At the ML-r2SCAN+U+rVV10 level, Fr2NaCeBr6 (Fm-3m) shows a hole effective mass of 26.3 m0. At the ML-r2SCAN+U level, monoclinic KCrAs2O7 (P2/c, no. 13) shows a hole effective mass of 11.8 m0. At the ML-r2SCAN+rVV10 level, monoclinic SbCs2F3 (P2_1/m, no. 11) shows a hole effective mass of 1.66 m0. At the ML-r2SCAN+rVV10 level, tetragonal SrNd2Se4 (I-42d, no. 122) shows a hole effective mass of 0.86 m0. According to ML-r2SCAN+rVV10, ZnSn7(SCN)8F8 (Cm) has a hole effective mass of 2.50 m0. At the ML-DFT (r2SCAN) level, triclinic RbLiZnO2 (P-1, no. 2) shows a hole effective mass of 4.2 m0. At the ML-r2SCAN+rVV10 level, AlH6C2O2Br3 (P-6) shows a hole effective mass of 5.1 m0. According to ML-DFT (r2SCAN), tetragonal Fr3K2H3F8 (P4_2/nmc, no. 137) has a hole effective mass of 7.1 m0. At the ML-r2SCAN+U level, cubic Gd2Mn2O7 (Fd-3m, no. 227) shows a hole effective mass of 1.99 m0. According to ML-r2SCAN+U, orthorhombic Ca2CoF7 (Pnma, no. 62) has a hole effective mass of 29.1 m0. According to ML-r2SCAN+U, rhombohedral LuBi2ZnO6 (R3, no. 146) has a hole effective mass of 5.1 m0. According to ML-r2SCAN+rVV10, monoclinic Rb2BaNiBi3S10 (P2_1/m, no. 11) has a hole effective mass of 3.4 m0.